Estimates, from a fitted model

For each compound: ML-estimated melting point [kelvins]; ML-estimated volume per atom [Å³ per atom]; ML-estimated coefficient of thermal conductivity [W/(m K)]
Rb<sub>2</sub>Si<sub>2</sub>BS<sub>2</sub>N<sub>3</sub> 1127 19.44 2.32
Mn<sub>2</sub>BaO<sub>8</sub> 803 14.50 2.05
Nd<sub>4</sub>Ba<sub>3</sub>Al<sub>6</sub>S<sub>24</sub>Si<sub>3</sub> 1452 23.1 0.76
SOF<sub>2</sub> 164 16.27 1.44
NiSiCu<sub>2</sub>Se<sub>4</sub> 1044 20.4 2.00
Rh(BS2)3 [C2/c] 1098 17.31 9.1
K<sub>9</sub>SbTe<sub>6</sub> 981 40.1 0.65
ZnGeO<sub>3</sub> 1595 10.09 7.2